Estimated by a model fitted to DFT

{"compound": "diamond cubic Si", "space_group": "Fd-3m", "system": "N on Si's site next to interstitial Mn", "method": "surrogate hybrid DFT (HSE06)", "remark": "shallow levels aren't counted", "(+1/0) CTL above the VBM [eV]": 0.54}
{"compound": "β-Ga2O3", "space_group": "C2/m", "system": "B on Ga's site next to Be on Ga's site", "method": "surrogate hybrid DFT (HSE06)", "remark": "shallow levels aren't counted", "(+2/+1) CTL above the VBM [eV]": 0.41}
{"compound": "2H-MoS2", "space_group": "P63/mmc", "system": "Na on Mo's site next to Re on Mo's site", "method": "surrogate hybrid DFT (HSE06)", "binding energy of the complex (Fermi energy at the conduction band edge, positive means attraction) [eV]": 0.91}
{"compound": "ZnTe", "space_group": "F-43m", "system": "Mn on Zn's site next to N on Te's site", "method": "estimated hybrid DFT (HSE06)", "remark": "shallow levels aren't counted", "(-1/-2) CTL above the VBM [eV]": 1.8}